Machine-learning estimates, not calculations

At the ML-estimated r2SCAN+rVV10 level, P4132 Ta3Al2C(110) on Cmcm LaRh(010) shows a work of separation of 2.61 J/m². At the ML-estimated r2SCAN+rVV10 level, the Sr-terminated SrMoO3(001) (cubic perovskite structure)–Cu3Au(111) interface (remark: this method has passed no lab check, and failed one on pairs that react) shows a work of separation of 1.27 J/m². According to ML-estimated r2SCAN+rVV10, I4/mmm Ba4Sb2O(001) on C2/c Y2MoO6(100) has a work of separation of 1.09 J/m². At the ML-estimated r2SCAN+rVV10 level, P63/mmc Ru2B3(10-10) on Fm-3m PtIn2(110) shows a work of separation of 2.64 J/m². According to ML-estimated r2SCAN+rVV10, cubic Cs2SnCl6(100) on wurtzite CuI(10-10) has a work of separation of 0.21 J/m². At the ML-estimated r2SCAN+rVV10 level, B2 ErMg(110) on tetragonal Mo2B(001) shows a work of separation of 3.47 J/m². At the ML-estimated r2SCAN+rVV10 level, the IrO2(100) (rutile structure)–V(110) interface (remark: this method has passed no lab check, and failed one on pairs that react) shows a work of separation of 5.95 J/m². According to ML-estimated r2SCAN+rVV10, P63/mcm Ti5Si3(10-10) on Pnnm OsP2(010) (remark: this method failed a lab check: work of separation) has a work of separation of 3.8 J/m².